ML estimates for materials that may not exist

At the ML-r2SCAN meta-GGA level, Ti$_{3}$W$_{4}$C$_{5}$ in R-3m shows a reflectance at the dip of 47 %.